crystal; space group; method; total magnetic moment per atom [μB per atom]
Cs2Cu2US4; C2/m, monoclinic; ML-r2SCAN+rVV10; 0.00
LiCa2Mg12Ni4AlO20; C2/m; ML-r2SCAN+U+rVV10; 0.00
MnAg2As2; C2/m; ML-r2SCAN+rVV10; 0.00
HfV4Mn5; P4/mmm, tetragonal; ML-r²SCAN; 0.24
CoAg4RhF8; Pca21, orthorhombic; ML-r2SCAN+rVV10; 0.04
Ti4AlMn; C2/m; ML-r²SCAN; 0.00
As3P3IrF; Ccc2, orthorhombic; ML-r2SCAN+rVV10; 0.00
WSeO; Pm; ML-vdW-DF3-opt2; 0.00
CsNbTeO6; P4122, tetragonal; ML-r²SCAN; 0.00
Hf6Be2C; Fm-3m, cubic; ML-r2SCAN+rVV10; 0.00
In2BiO2; C2/m; ML-r²SCAN; 0.00
HfAl6Co3Au3; Imma, orthorhombic; ML-r²SCAN; 0.00
VCoTe2O2; C2/c, monoclinic; ML-r2SCAN+U+rVV10; 0.00
Ba3Au3Al; C2/m, monoclinic; ML-r²SCAN; 0.00
PbLiAs3; Pmna; ML-r2SCAN+U; 0.00
Ag3Si2PtS4; Cm, monoclinic; ML-HSE; 0.00
Sc8Zn4CrCo7; P4/mmm, tetragonal; ML-r²SCAN; 0.01
NiRh3In2; P-3m1, trigonal; ML-GGA-PBEsol; 0.20
Ag40SnTi7O32; Cm; ML-r2SCANh; 0.00
AgCoUS3; P21/m, monoclinic; ML-r²SCAN; 0.00
Sn2WO3F4; Cc, monoclinic; ML-r²SCAN; 0.00
Sc18Co3Si4Ni5Os12; P4mm, tetragonal; ML-r²SCAN; 0.00
Lu3Co; Pnma, orthorhombic; ML-r²SCAN; 0.00
In2Te2S; C2/m, monoclinic; ML-r2SCAN+rVV10; 0.00